Approximate values: calculated results with some random noise added.

This section concerns a Mg substitutional on Ga neighboring a F substitutional on O in beta-Ga2O3 (C2/m, no. 12), whose (+/0) thermodynamic transition level above the valence band edge in approximate HSE06 is 0.57 eV.
With the approximate HSE06 functional, the (+/0) thermodynamic transition level above the valence band edge for Ca on Ga's site next to Mg on Ga's site in wurtzite GaN (P63mc) (remark: the host may rearrange around Ca_Ga–Mg_Ga(+1)) works out to about 0.3 eV.
Evaluating the (3-/4-) thermodynamic transition level above the valence band edge for a B vacancy neighboring a Mg substitutional on B in h-BN (P63/mmc, no. 194) (remark: Mg_B–v_B(-3) may not be converged; Mg_B–v_B(-4) may not be converged; Mg_B–v_B can rearrange into a lower defect) with approximate PBE0 gives about 5.9 eV.
When F on O's site next to Mg on Al's site in θ-Al2O3 (C2/m) is treated with approximate HSE06, the (0/2-) thermodynamic transition level above the valence band edge is about 6.52 eV.
According to approximate HSE06, the (2+/+) thermodynamic transition level above the valence band edge for F on O's site next to a vacancy of Sc in cubic Sc2O3 (Ia-3) (remark: the host may rearrange around F_O–v_Sc(+2); the host may rearrange around F_O–v_Sc(+1)) equals about 0.75 eV.
Our approximate PBE0 estimate of the (2+/0) thermodynamic transition level above the valence band edge for O on N's site next to Si on B's site in BN (F-43m) is 4.49 eV.
The entry for a Sc substitutional on Hf neighboring a Sc substitutional on Hf in baddeleyite-type HfO2 (remark: the host may rearrange around Sc_Hf–Sc_Hf(+2); the host may rearrange around Sc_Hf–Sc_Hf(+1)) records the approximate PBE0 (2+/+) thermodynamic transition level above the valence band edge as about 1.1 eV.
What does approximate r²SCAN give for the (0/-) thermodynamic transition level above the valence band edge of a substitutional In atom neighboring a substitutional Ga atom in Ge? about -0.10 eV.
The (-/2-) thermodynamic transition level above the valence band edge that approximate HSE06 assigns to a N substitutional on O neighboring a N substitutional on O in MgO is about 3.1 eV.
